ML-r2SCAN+rVV10 predicts that WSe₂(0001) deposited on AlInN₂(110) [wurtzite (10-10)] (remark: this method failed a lab check) has a work of interfacial separation of 0.5 J/m^2.
ML-r2SCAN+rVV10 gives Im-3m Mo(110) on R-3m Bi2Te3(0001) (remark: this method failed a lab check) a work of interfacial separation of 1.9 J/m^2.